Machine-learning estimates, not calculations

Calculations on WC(10$\bar{1}$1) (P$\bar{6}$m2)/TiO$_2$(100) (P4$_2$/mnm) with ML-estimated r2SCAN+rVV10 (remark: this method failed a lab check: work of separation) yield a work of interfacial separation of 2.2 J/m².

With ML-estimated r2SCAN+rVV10, we obtain for ZrIr$_3$(100) (Pm$\bar{3}$m)/Cu(111) (Fm$\bar{3}$m) a work of interfacial separation of 4.1 J/m².